Rough figures, taken from calculations and perturbed at random.

Applied to a bilayer with PtS2 on top of PtSeTe (remark: this method failed a lab check: barrier for holes), approximate r2SCAN+rVV10 with HSE06 band edges gives the hole barrier from the lower sheet into the upper as about 1.7 eV.
[approximate r2SCAN+rVV10 with HSE06 band edges] The hole barrier from the lower sheet into the upper for a bilayer with SiH on top of HfNBr (remark: this method failed a lab check: barrier for holes) is about -1.0 eV.
With exchange and correlation described by approximate r2SCAN+rVV10 with HSE06 band edges, the hole barrier from the lower sheet into the upper for MoSTe on PdSe2 (remark: this method failed a lab check: barrier for holes) is about -1.35 eV.
For a bilayer with MoSeTe on top of MoSe2 (remark: this method failed a lab check: barrier for holes), we find the approximate r2SCAN+rVV10 with HSE06 band edges hole barrier from the lower sheet into the upper to be about -0.2 eV.
The predicted hole barrier from the lower sheet into the upper for a bilayer with Mo0.75W0.25Te2 on top of MoS2 (remark: this method failed a lab check: barrier for holes), using approximate r2SCAN+rVV10 with HSE06 band edges, is -1.65 eV.
The approximate r2SCAN+rVV10 with HSE06 band edges prediction for the hole barrier from the lower sheet into the upper of a bilayer with HfSe2 on top of Mo0.5W0.5Te2 (remark: this method failed a lab check: barrier for holes) is 0.89 eV.
As for PtS2 on HfSeS (remark: this method failed a lab check: barrier for holes), the hole barrier from the lower sheet into the upper with approximate r2SCAN+rVV10 with HSE06 band edges comes out at about 1.1 eV.
For a bilayer with MoTe2 on top of BiTeI (remark: unreliable, as it has next to no gap; this method failed a lab check: barrier for holes), the hole barrier from the lower sheet into the upper at the approximate r2SCAN+rVV10 with HSE06 band edges level of theory is about -1.40 eV.
In approximate r2SCAN+rVV10 with HSE06 band edges, the hole barrier from the lower sheet into the upper associated with a bilayer with TeO2 on top of Bi2Se3 (remark: this method failed a lab check: barrier for holes) is 0.3 eV.
Property: hole barrier from the lower sheet into the upper; system: a bilayer with MgBr2 on top of PbI2 (remark: this method failed a lab check: barrier for holes); approximate r2SCAN+rVV10 with HSE06 band edges value: about 1.28 eV.
In the approximate r2SCAN+rVV10 with HSE06 band edges description of a bilayer with WSTe on top of GeSe (remark: this method failed a lab check: barrier for holes), the hole barrier from the lower sheet into the upper is about -0.7 eV.
What does approximate r2SCAN+rVV10 with HSE06 band edges give for the hole barrier from the lower sheet into the upper of a bilayer with CH on top of In2Se3-tet (remark: this method failed a lab check: barrier for holes)? about -0.37 eV.
Note that the approximate r2SCAN+rVV10 with HSE06 band edges hole barrier from the lower sheet into the upper for a bilayer with WSTe on top of PdS2 (remark: this method failed a lab check: barrier for holes) is about -1.33 eV.
If you need the hole barrier from the lower sheet into the upper for MoTe2 on SnSe (remark: this method failed a lab check: barrier for holes), approximate r2SCAN+rVV10 with HSE06 band edges gives 0.5 eV.
